Neural-network predictions (not first-principles results).

crystal; space group; system; theory; remark; result
tetragonal Cd3Ti4(001) slab; I4/mmm, No. 139; -; ML-r2SCAN; -; surface energy γ 0.98 J/m²
tetragonal PdHfNb2(001) slab; P4/mmm, No. 123; -; an ML model of the study of adsorption in HSE06+D4 (starting from r2SCAN's structures); -; H* adsorption energy ΔE_ads (hybrid DFT, HSE06+D4) -0.96 eV
GaAs0.5625Sb0.4375/Al0.125Ga0.875As on In0.5625Al0.4375P(001); -; -; ML-HSE06+SOC; this method failed a lab check; conduction band lineup (second layer measured from the first layer) -0.11 eV
ML MoSSe (S side down) on a Sb(0001) electrode; -; -; ML-r2SCAN+rVV10 with HSE06 band edges; this method failed a lab check; barrier height ΦBn 0.13 eV
rhombohedral Pt4Lu3(01-12) slab; R-3, No. 148; -; ML-RPBE; -; DFT (RPBE) adsorption energy for H* -0.36 eV
tetragonal VSe2O6; P42/mnm, No. 136; -; ML-r2SCAN; -; predicted bandgap 0.99 eV
amorphous Hf77Al18Sc5 oxynitride with 6% N; -; -; ML-r2SCAN with HSE06's shift; "a learned potential made the glass; this method failed a lab check"; predicted Tauc band gap 4.70 eV
hexagonal Sn4Co3Al3Mg4(10-10) slab; P63mc, No. 186; -; ML-r2SCAN; -; electron work function 3.92 eV
rhombohedral alumina; R-3c, No. 167; C replacing O (C_O); ML-HSE06; further charges may be stable; trap level Et − Ev (+/0) 3.04 eV
MoMgF5; C2/c; Mo and Mg on each other's sites, charge: 0; ML-r2SCAN; -; formation energy of a close antisite pair 1.24 eV
I-42d CuGaS2(110) on F-43m NiMnSb(110); -; -; ML-r2SCAN+rVV10; this method failed a lab check; work of interfacial separation 1.28 J/m²
Ir(001) on Al-ended AlB2(10−14) (aluminium diboride structure); -; -; ML-r2SCAN+rVV10; this method failed a lab check; work of separation (WoS) 4.77 J/m²
rhombohedral trifluoride-type AlF3(01−12)–Zn(0001) interface; -; -; ML-r2SCAN+rVV10 with HSE06 band edges; -; barrier height ΦBn 1.48 eV
tetragonal Fe4Ga3V12AlC8; I4/m, No. 87; -; ML-PBEsol; -; B0 224 GPa
orthorhombic Cu3Zn10Sr2O15; Pbam, No. 55; -; ML-HSE06; -; predicted bandgap 2.79 eV
amorphous In28.3Mg9.7W2.4O59.5; -; -; ML-r2SCAN; a learned potential made the glass; low-frequency dielectric constant 15.9
KPu2Br6; P-31m; -; ML-r2SCAN+rVV10; -; predicted bandgap 0.00 eV
amorphous Al65Hf23Ti12 oxide; -; -; ML-r2SCAN with HSE06's shift; "a learned potential made the glass; this method failed a lab check"; predicted Tauc band gap 4.36 eV
film of Pd2B on diamond(111); -; -; ML-r2SCAN; -; specific interface energy γi 3.59 J/m²
monoclinic IrRhCa2O6(010) slab; P21/c, No. 14; -; ML-r2SCAN; -; surface energy γ 1.52 J/m²
triclinic Zn5Be6Mg9Cs5P15; P-1, No. 2; T = 300 K; ML-r2SCAN+rVV10; -; isotopically pure κph 1.87 W/(m K)
tetragonal CuPd12Sc3; P4/mmm, No. 123; -; ML-r2SCAN; -; B0 161 GPa
orthorhombic Zr2HoNdO7; Imma, No. 74; T = 300 K; ML-r2SCAN; -; isotopically pure κph 1.54 W/(m K)
cubic CrRb3O4F; P-43m, No. 215; -; ML-r2SCAN; without LO-TO splitting; top zone-centre optical mode 903 1/cm
orthorhombic In2BaF8(123) slab; I222, No. 23; -; ML-r2SCAN; -; E_vac − E_VBM 8.86 eV
BaSr3Ca4; Pmn21; (010) surface; ML-r2SCAN; -; surface energy γ 0.38 J/m²
Ga2CuSr; I4/mmm; (101) surface; ML-r2SCAN; -; electron work function 3.44 eV
Sb2Te(0001) on a Sr3SnO(110) substrate; -; -; ML-r2SCAN+rVV10; this method failed a lab check; work of interfacial separation 0.96 J/m²
Tl2OsBr4F2; C2/m; -; ML-r2SCAN+rVV10 and HSE06; -; ε∞ 4.46
amorphous Al17.8Ge13.5Ta4.3O64.4; -; -; ML-r2SCAN+rVV10; a learned potential made the glass; ΔEf -2.57 eV per atom
trigonal BiSiTe3; P-31m, No. 162; -; ML-r2SCAN and r2SCAN+rVV10; -; static dielectric constant 25.1
cubic Rh7Mg4As6(111) slab; Im-3m, No. 229; -; ML-RPBE; -; *CH3 adsorption energy ΔE from RPBE 0.85 eV